A machine-learned model estimated all of the following values to approximate the stated functional; they are not calculations or measurements. Some random noise has been added.

The ML-predicted hybrid DFT (HSE06) number for the association energy for neutral pair from neutral constituents (positive = bound) of the Au_Ge–V_Ge complex in zinc-blende Si0.5Ge0.5 (alloy in an ordered configuration) is about 1.2 eV.
For the defect in Si-I made by adding an interstitial Hf atom to a vacancy with three Al on neighbouring lattice sites, ML-predicted hybrid DFT (HSE06) gives the trap binding energy (last interstitial only, all species neutral, positive if trapped) as 2.01 eV.
If ML-predicted hybrid DFT (HSE06) is used for a vacancy of Si next to Li on Si's site in zinc-blende SiGe (F-43m, an ordered alloy), the resulting binding energy for neutral defects (energy released on pairing) is 2.0 eV.
With the ML-predicted hybrid DFT (HSE06) functional, the binding energy (positive if they attract) (between neutral defects) for the complex formed by a substitutional In impurity and a substitutional vanadium impurity in α-germanium works out to 1.08 eV.
The ML-predicted hybrid DFT (HSE06) data give the E_bind for neutral pair from neutral constituents (energy released on pairing) for Zr at the Ge position neighboring La at the Si position in zinc blende SiGe (F-43m, No. 216, ordered alloy) as 3.03 eV.
